Machine-learning estimates, not calculations

* Pm-3m LaZn(100) on Fd-3m Ti2C(100): ML-predicted r²SCAN+rVV10 work of separation 2.72 J/m²
* MAX-phase Zr<sub>2</sub>InN (10-10)/rhombohedral NiS (02-21) stack: ML-predicted r²SCAN+rVV10 work of separation 2.28 J/m²
* face-centered cubic Pd (111)/orthorhombic InGaN<sub>2</sub> (010) [wurtzite (10-10)] stack: ML-predicted r²SCAN+rVV10 (remark: this method failed a lab check: work of separation) work of separation 2.65 J/m²
* cubic ScSe (100)/cubic Ca (111) stack: ML-predicted r²SCAN+rVV10 work of separation 0.99 J/m²